Typical value at room temperature, ML-estimated band gap of Ag5Cd2LaS6: 1.39 eV